Machine-learning estimates, not calculations

compound; symmetry; case; functional; remark; result
3C-SiC; F-43m, cubic; Cl_i–Al_C; ML-estimated hybrid DFT (HSE06); shallow levels aren't counted; trap level Et − Ev (1+/0) 1.1 eV
alpha-quartz SiO2; -; Li_i–F_O; ML-estimated hybrid DFT (HSE06); -; binding energy of the complex (energy cost of separating the pair) for F_O^1+ + Li_i^1+ ⇌ (F_O-Li_i)^2+ -1.11 eV
monoclinic HfO2; -; Lu_Hf–Fe_Hf; ML-estimated hybrid DFT (HSE06); -; binding energy of the complex (energy cost of separating the pair) for Fe_Hf^0 + Lu_Hf^1- ⇌ (Fe_Hf-Lu_Hf)^1- 0.2 eV
AlN; -; Sb_Al–P_N; estimated hybrid DFT (HSE06); -; binding energy of the complex (energy cost of separating the pair) for P_N^0 + Sb_Al^0 ⇌ (P_N-Sb_Al)^0 0.71 eV
alpha-Al2O3; R-3c, rhombohedral; W_Al–Ga_Al; surrogate hybrid DFT (HSE06); -; binding energy of the complex (energy cost of separating the pair) for Ga_Al^0 + W_Al^1+ ⇌ (Ga_Al-W_Al)^1+ -0.04 eV
baddeleyite (ZrO2); -; W_Zr–Al_Zr; estimated hybrid DFT (HSE06); -; binding energy of the complex (energy cost of separating the pair) for Fermi level at the host's own trapped hole's level 0 eV
GaAs; -; N_i–H_i; estimated hybrid DFT (HSE06); -; binding energy of the complex (energy cost of separating the pair) for H_i^1+ + N_i^1- ⇌ (H_i-N_i)^0 1.93 eV
ZnO; -; Sb_Zn–Mg_Zn; ML-hybrid DFT (HSE06); -; binding energy of the complex (energy cost of separating the pair) for Mg_Zn^0 + Sb_Zn^3+ ⇌ (Mg_Zn-Sb_Zn)^3+ -0.03 eV
β-Ga2O3; C2/m; Cl on O's site next to Y on Ga's site; surrogate hybrid DFT (HSE06); -; binding energy of the complex (energy cost of separating the pair) for Cl_O^1+ + Y_Ga^0 ⇌ (Cl_O-Y_Ga)^1+ -0.15 eV
2H-MoS2; P63/mmc; interstitial Li next to interstitial S; ML-estimated hybrid DFT (HSE06); shallow levels aren't counted; trap level Et − Ev (1+/1-) 0.93 eV
Si; -; Fe_i–F_i; ML-estimated hybrid DFT (HSE06); -; binding energy of the complex (energy cost of separating the pair) for neutral defects 1.26 eV
zircon-type HfSiO4; -; Si_Hf–Ge_Hf; ML-hybrid DFT (HSE06); -; binding energy of the complex (energy cost of separating the pair) for Fermi level in the middle of the gap 0.29 eV
zinc-blende GaP; F-43m; Be on Ga's site next to C on Ga's site; surrogate hybrid DFT (HSE06); -; binding energy of the complex (energy cost of separating the pair) for Be_Ga^1- + C_Ga^0 ⇌ (Be_Ga-C_Ga)^1- 0.08 eV
C; Fd-3m, cubic; Mg_C–F_C; ML-predicted hybrid DFT (HSE06); shallow levels aren't counted; trap level Et − Ev (2-/3-) 5.02 eV
hexagonal BN; -; Ni_B–N_B; ML-estimated hybrid DFT (HSE06); -; binding energy of the complex (energy cost of separating the pair) for N_B^1+ + Ni_B^0 ⇌ (N_B-Ni_B)^1+ 1.42 eV
ZnGaInO4; P2/m, monoclinic; Cd_In–Ag_Zn, an ordered alloy; ML-predicted hybrid DFT (HSE06); -; binding energy of the complex (energy cost of separating the pair) for Ag_Zn^1- + Cd_In^1- ⇌ (Ag_Zn-Cd_In)^2- -0.29 eV
beta-Si3N4; -; V_N–Hf_Si; surrogate hybrid DFT (HSE06); shallow levels aren't counted; trap level Et − Ev (2-/3-) 5.2 eV
cubic Y2O3; -; Lu_Y–Hf_Y; ML-hybrid DFT (HSE06); -; binding energy of the complex (energy cost of separating the pair) for Hf_Y^0 + Lu_Y^0 ⇌ (Hf_Y-Lu_Y)^0 0.12 eV
bixbyite In2O3; Ia-3; Ca on In's site next to Si on In's site; ML-predicted hybrid DFT (HSE06); shallow levels aren't counted; trap level Et − Ev (2+/1+) 0.36 eV
ZrHfO4; Pc, monoclinic; La_Hf–Ca_Hf, an ordered alloy; ML-predicted hybrid DFT (HSE06); -; binding energy of the complex (energy cost of separating the pair) for Ca_Hf^0 + La_Hf^1+ ⇌ (Ca_Hf-La_Hf)^1+ 0.7 eV
cubic BAs; F-43m, cubic; O_As–Mo_B; surrogate hybrid DFT (HSE06); shallow levels aren't counted; trap level Et − Ev (2+/1+) 0.59 eV
hexagonal GeO2; -; Mg_Ge–F_O; surrogate hybrid DFT (HSE06); shallow levels aren't counted; trap level Et − Ev (1+/0) 1.83 eV